Surrogate-model predictions

| compound | theory | remark | work of separation [J/m2] |
|---|---|---|---|
| Er(10-11) [P6_3/mmc]/Be2C(111) [Fm-3m] interface | ML-predicted r2SCAN+rVV10 | this method failed a lab check: work of separation | 1.84 |